Surrogate-model predictions for possibly hypothetical materials (not simulated directly):

ML-HSE06 + spin-orbit coupling run on germanium/In₀.₅₆₂₅Ga₀.₄₃₇₅P grown on In₀.₇₅Al₀.₂₅As(001) (remark: this method failed a lab check) finished: conduction band step from Ge to In₀.₅₆₂₅Ga₀.₄₃₇₅P = 0.40 eV
ML-HSE06 + spin-orbit coupling run on germanium/Zn₀.₈₁₂₅Cd₀.₁₂₅Mg₀.₀₆₂₅S₀.₁₂₅Se₀.₈₇₅ grown on GaAs(001) (remark: this method failed a lab check) finished: conduction band step from Ge to Zn₀.₈₁₂₅Cd₀.₁₂₅Mg₀.₀₆₂₅S₀.₁₂₅Se₀.₈₇₅ = -0.01 eV
ML-HSE06 + spin-orbit coupling run on In₀.₁₂₅Ga₀.₈₇₅As₀.₉₃₇₅P₀.₀₆₂₅/AlAs₀.₈₇₅Sb₀.₁₂₅ grown on GaAs(110) (remark: this method failed a lab check) finished: conduction band step from In₀.₁₂₅Ga₀.₈₇₅As₀.₉₃₇₅P₀.₀₆₂₅ to AlAs₀.₈₇₅Sb₀.₁₂₅ = 0.08 eV
ML-HSE06 + spin-orbit coupling run on Ge/MgS0.6875Se0.3125 on InP(110) (remark: this method failed a lab check) finished: conduction band step from Ge to MgS₀.₆₈₇₅Se₀.₃₁₂₅ = 0.88 eV
ML-HSE06 + spin-orbit coupling run on Cd₀.₅Mg₀.₅Se₀.₃₇₅Te₀.₆₂₅/CdSe₀.₅Te₀.₅ grown on GaSb(001) (remark: this method failed a lab check) finished: conduction band step from Cd₀.₅Mg₀.₅Se₀.₃₇₅Te₀.₆₂₅ to CdSe₀.₅Te₀.₅ = -0.58 eV
ML-HSE06 + spin-orbit coupling run on zinc telluride/AlP₀.₁₂₅Sb₀.₈₇₅ grown on InAs(110) (remark: this method failed a lab check) finished: conduction band step from ZnTe to AlP₀.₁₂₅Sb₀.₈₇₅ = -0.20 eV
ML-HSE06 + spin-orbit coupling run on Si₀.₅₃₁₂₅Ge₀.₄₆₈₇₅/Si₀.₅₉₃₇₅Ge₀.₄₀₆₂₅ grown on Ge₀.₉₀₆₂₅Sn₀.₀₉₃₇₅(001) (remark: this method failed a lab check) finished: conduction band step from Si₀.₅₃₁₂₅Ge₀.₄₆₈₇₅ to Si₀.₅₉₃₇₅Ge₀.₄₀₆₂₅ = -0.06 eV
ML-HSE06 + spin-orbit coupling run on Hg0.625Cd0.375Se/ZnS0.6875Se0.0625Te0.25 on CdS(001) (remark: this method failed a lab check) finished: conduction band step from Hg₀.₆₂₅Cd₀.₃₇₅Se to ZnS₀.₆₈₇₅Se₀.₀₆₂₅Te₀.₂₅ = 1.49 eV
ML-HSE06 + spin-orbit coupling run on Zn0.5Mg0.5S0.5Se0.5/AlAs0.4375P0.1875Sb0.375 on AlP0.75Sb0.25(001) (remark: this method failed a lab check) finished: conduction band step from Zn₀.₅Mg₀.₅S₀.₅Se₀.₅ to AlAs₀.₄₃₇₅P₀.₁₈₇₅Sb₀.₃₇₅ = -0.11 eV
ML-HSE06 + spin-orbit coupling run on In₀.₁₂₅Al₀.₈₇₅N/gallium nitride grown on ZnO(0001) (remark: this method failed a lab check) finished: conduction band step from In₀.₁₂₅Al₀.₈₇₅N to GaN = -0.67 eV
ML-HSE06 + spin-orbit coupling run on gallium antimonide/In₀.₆₈₇₅Al₀.₃₁₂₅As grown on GaAs(001) (remark: this method failed a lab check) finished: conduction band step from GaSb to In₀.₆₈₇₅Al₀.₃₁₂₅As = -0.31 eV
ML-HSE06 + spin-orbit coupling run on In₀.₀₆₂₅Al₀.₉₃₇₅As₀.₅P₀.₅/Si₀.₉₀₆₂₅Ge₀.₀₆₂₅Sn₀.₀₃₁₂₅ grown on Ge(110) (remark: this method failed a lab check) finished: conduction band step from In₀.₀₆₂₅Al₀.₉₃₇₅As₀.₅P₀.₅ to Si₀.₉₀₆₂₅Ge₀.₀₆₂₅Sn₀.₀₃₁₂₅ = -0.28 eV
ML-HSE06 + spin-orbit coupling run on zinc selenide/In₀.₅Ga₀.₅As₀.₉₃₇₅P₀.₀₆₂₅ grown on Si₀.₅Ge₀.₅(110) (remark: this method failed a lab check) finished: conduction band step from ZnSe to In₀.₅Ga₀.₅As₀.₉₃₇₅P₀.₀₆₂₅ = -0.37 eV
ML-HSE06 + spin-orbit coupling run on In₀.₅Al₀.₅As₀.₇₅Sb₀.₂₅/In₀.₃₁₂₅Al₀.₆₈₇₅As grown on InAs(110) (remark: this method failed a lab check) finished: conduction band step from In₀.₅Al₀.₅As₀.₇₅Sb₀.₂₅ to In₀.₃₁₂₅Al₀.₆₈₇₅As = 0.03 eV
ML-HSE06 + spin-orbit coupling run on In₀.₃₇₅Ga₀.₆₂₅As₀.₈₁₂₅Sb₀.₁₈₇₅/Al₀.₅₆₂₅Ga₀.₄₃₇₅P₀.₃₁₂₅Sb₀.₆₈₇₅ grown on InAs(001) (remark: this method failed a lab check) finished: conduction band step from In₀.₃₇₅Ga₀.₆₂₅As₀.₈₁₂₅Sb₀.₁₈₇₅ to Al₀.₅₆₂₅Ga₀.₄₃₇₅P₀.₃₁₂₅Sb₀.₆₈₇₅ = 0.89 eV
ML-HSE06 + spin-orbit coupling run on In₀.₁₈₇₅Al₀.₈₁₂₅P/In₀.₇₅Ga₀.₂₅As₀.₁₈₇₅P₀.₈₁₂₅ grown on GaP(110) (remark: this method failed a lab check) finished: conduction band step from In₀.₁₈₇₅Al₀.₈₁₂₅P to In₀.₇₅Ga₀.₂₅As₀.₁₈₇₅P₀.₈₁₂₅ = -0.06 eV
ML-HSE06 + spin-orbit coupling run on Zn0.5625Mg0.4375Se0.9375Te0.0625/Ge0.875Sn0.125 on GaAs(001) (remark: this method failed a lab check) finished: conduction band step from Zn₀.₅₆₂₅Mg₀.₄₃₇₅Se₀.₉₃₇₅Te₀.₀₆₂₅ to Ge₀.₈₇₅Sn₀.₁₂₅ = -0.31 eV
ML-HSE06 + spin-orbit coupling run on In₀.₅₆₂₅Ga₀.₄₃₇₅As/Al₀.₀₆₂₅Ga₀.₉₃₇₅As₀.₃₁₂₅Sb₀.₆₈₇₅ grown on GaSb(001) (remark: this method failed a lab check) finished: conduction band step from In₀.₅₆₂₅Ga₀.₄₃₇₅As to Al₀.₀₆₂₅Ga₀.₉₃₇₅As₀.₃₁₂₅Sb₀.₆₈₇₅ = 0.53 eV
ML-HSE06 + spin-orbit coupling run on In₀.₈₇₅Al₀.₁₂₅P/ZnS₀.₂₅Se₀.₇₅ grown on GaP₀.₃₇₅Sb₀.₆₂₅(110) (remark: this method failed a lab check) finished: conduction band step from In₀.₈₇₅Al₀.₁₂₅P to ZnS₀.₂₅Se₀.₇₅ = -0.07 eV
ML-HSE06 + spin-orbit coupling run on cadmium selenide/Hg₀.₅₆₂₅Cd₀.₄₃₇₅Se grown on ZnTe(110) (remark: this method failed a lab check) finished: conduction band step from CdSe to Hg₀.₅₆₂₅Cd₀.₄₃₇₅Se = -0.65 eV
ML-HSE06 + spin-orbit coupling run on In₀.₆₈₇₅Al₀.₃₁₂₅As/In₀.₂₅Ga₀.₇₅As₀.₄₃₇₅Sb₀.₅₆₂₅ grown on GaSb(001) (remark: this method failed a lab check) finished: conduction band step from In₀.₆₈₇₅Al₀.₃₁₂₅As to In₀.₂₅Ga₀.₇₅As₀.₄₃₇₅Sb₀.₅₆₂₅ = 0.04 eV
ML-HSE06 + spin-orbit coupling run on In0.25Al0.375Ga0.375As/In0.5Ga0.5As on Ge(110) (remark: this method failed a lab check) finished: conduction band step from In₀.₂₅Al₀.₃₇₅Ga₀.₃₇₅As to In₀.₅Ga₀.₅As = -0.44 eV
ML-HSE06 + spin-orbit coupling run on GaAs₀.₉₃₇₅Sb₀.₀₆₂₅/GaAs₀.₆₂₅P₀.₁₈₇₅Sb₀.₁₈₇₅ grown on GaAs(110) (remark: this method failed a lab check) finished: conduction band step from GaAs₀.₉₃₇₅Sb₀.₀₆₂₅ to GaAs₀.₆₂₅P₀.₁₈₇₅Sb₀.₁₈₇₅ = 0.15 eV
ML-HSE06 + spin-orbit coupling run on In₀.₅₆₂₅Al₀.₄₃₇₅P/Si₀.₅₃₁₂₅Ge₀.₄₆₈₇₅ grown on GaAs(001) (remark: this method failed a lab check) finished: conduction band step from In₀.₅₆₂₅Al₀.₄₃₇₅P to Si₀.₅₃₁₂₅Ge₀.₄₆₈₇₅ = -0.38 eV